Approximate values from a learned model for materials that may not exist (not simulated directly).

formula; method; remark; Young's modulus [GPa]
amorphous TaBH (atomic ratio Ta:B:H = 49:28:23, 2.262 g/cc); ML-r2SCAN+rVV10; a learned potential made the glass; 247
amorphous Ti20Al10.5Hf4.6O64.9; ML-r2SCAN+rVV10; a learned potential made the glass; 140
amorphous Zn31Si28Ni22In19 oxide; ML-r2SCAN+rVV10; a learned potential made the glass; 89
amorphous Nb16.1La8.1Y4.7Bi4.7O66.4; ML-r2SCAN+rVV10; a learned potential made the glass; 77
amorphous GeSiSe (atomic ratio Ge:Si:Se = 46:34:20); ML-r2SCAN+rVV10; a learned potential made the glass; 74
amorphous PTeS (atomic ratio P:Te:S = 30:11:59); ML-r2SCAN+rVV10; a learned potential made the glass; 13.9
amorphous Hf28Te3Zr2.3O66.7; ML-r2SCAN+rVV10; a learned potential made the glass; 136
amorphous Te20.1Al15.8O64; ML-r2SCAN+rVV10; a learned potential made the glass; 63